| Formula | Functional | Remark | n-type barrier height [eV] |
|---|---|---|---|
| HfNi₂Si₂ on AlAs(110) | ML-r2SCAN with HSE06 band edges | this method failed a lab check | 0.9 |